Machine-learning estimates, not calculations

- ScPtSb(100) (F-43m) with a Pd3S(110) (Cmcm) overlayer: ML-estimated r2SCAN+rVV10 (remark: this method failed a lab check: work of separation) work per unit area to separate the interface into two free surfaces 2.6 J/m2
- germanium telluride (110) (Fm-3m) with a beryllium oxide (11-20) (P6_3mc) overlayer: ML-estimated r2SCAN+rVV10 work per unit area to separate the interface into two free surfaces 0.3 J/m2
- P-3m1 Li2CeP2(0001) on Fm-3m NaBr(100): ML-estimated r2SCAN+rVV10 work per unit area to separate the interface into two free surfaces 0.3 J/m2
- cadmium diphosphide (100) (Pna2_1) with an aluminum(110) (Fm-3m) overlayer: ML-estimated r2SCAN+rVV10 (remark: this method failed a lab check: work of separation) work per unit area to separate the interface into two free surfaces 0.9 J/m2
- Ge2ON2(100) (Cmc2_1) with a Zr2InN(0001) (P6_3/mmc) overlayer: ML-estimated r2SCAN+rVV10 (remark: this method failed a lab check: work of separation) work per unit area to separate the interface into two free surfaces 4.1 J/m2
- PtSn2(110) (Fm-3m) with a trivanadium silicide (110) (Pm-3n) overlayer: ML-estimated r2SCAN+rVV10 work per unit area to separate the interface into two free surfaces 3.1 J/m2
- IrGe4(0001) (P3_121) with a CuAu(110) (P4/mmm) overlayer: ML-estimated r2SCAN+rVV10 work per unit area to separate the interface into two free surfaces 2.3 J/m2
- Bi2GeO5(100) (Cmc2_1) with a zinc orthostannate (001) (Imma) [spinel (100)] overlayer: ML-estimated r2SCAN+rVV10 work per unit area to separate the interface into two free surfaces 1.5 J/m2
- TiPtSn(110) (F-43m) with a CsHgF3(110) (Pm-3m) overlayer: ML-estimated r2SCAN+rVV10 work per unit area to separate the interface into two free surfaces 2.5 J/m2
- Immm LiC(101) on P21/m HfSe3(001): ML-estimated r2SCAN+rVV10 work per unit area to separate the interface into two free surfaces 0.4 J/m2
- Fm-3m LaN(100) on P63/mmc LaSeF(10-10): ML-estimated r2SCAN+rVV10 work per unit area to separate the interface into two free surfaces 0.5 J/m2
- hafnium(10-10) (P6_3/mmc) with a Ti3B4(001) (Immm) overlayer: ML-estimated r2SCAN+rVV10 work per unit area to separate the interface into two free surfaces 3.6 J/m2
- silicon disulfide (100) (Ibam) with a zinc metasilicate (100) (C2/c) overlayer: ML-estimated r2SCAN+rVV10 work per unit area to separate the interface into two free surfaces 0.3 J/m2
- sodium chloride (100) (Fm-3m) with a copper scandium oxide (11-20) (P6_3/mmc) overlayer: ML-estimated r2SCAN+rVV10 work per unit area to separate the interface into two free surfaces 0.7 J/m2
- SrMg2N2(0001) (P-3m1) with a gallium phosphate (0001) (P3_121) overlayer: ML-estimated r2SCAN+rVV10 work per unit area to separate the interface into two free surfaces 2.5 J/m2
- palladium silicide (10-10) (P-62m) with a vanadium(100) (Im-3m) overlayer: ML-estimated r2SCAN+rVV10 work per unit area to separate the interface into two free surfaces 4.2 J/m2